Properties predicted by machine learning for materials that may not exist (not simulated directly)

When calcium silicon nitride (Cc, no. 9) is calculated with ML-r²SCAN, the static k value is 13.8. We ran ML-r²SCAN on Rb2NaTlF6 (Fm-3m, no. 225) and found that its static k value is 7.7. When CaMnO(BO3) (Pnma, no. 62) is calculated with ML-r²SCAN+U and HSE06, the static k value is 10.0. When Y14Cd7Ge2Se33 (Pnma, no. 62) is calculated with ML-r²SCAN and r²SCAN+rVV10, the static k value is 16.6. We ran ML-r²SCAN and r²SCAN+rVV10 on BiScTe3 (P2_1/m, no. 11) and found that its static k value is 29.4. We ran ML-r²SCAN on KWO2(PO4) (Fddd) and found that its static k value is 10.0. We ran ML-r²SCAN+rVV10 and HSE06 on Na4CeSn2S7 (Pm, no. 6) and found that its static k value is 12.1. We ran ML-r²SCAN and HSE06 on Ba3Ca2Al2F16 (P2_1, no. 4) and found that its static k value is 9.5. We ran ML-PBEsol+U on C10H8N4O3S (P2_1, no. 4) and found that its static k value is 4.21. When Bi3NiO7 (Pm, no. 6) is calculated with ML-r²SCAN+U and HSE06, the static k value is 21.2. We ran ML-r²SCAN and HSE06 on HgSmCuO3H (Pmna) and found that its static k value is 12.2. We ran ML-r²SCAN+U on La2MgNiO6 (R-3) and found that its static k value is 22.8.